Machine-learning estimates, not calculations

Formula, System, Method, Remark, Transition level ε(3+/2+) measured from the VBM [eV]
baddeleyite-type HfO₂, Mo-Cu pair (Mo_Hf–Cuᵢ), estimated HSE06 hybrid DFT, shallow levels aren't counted, 2.37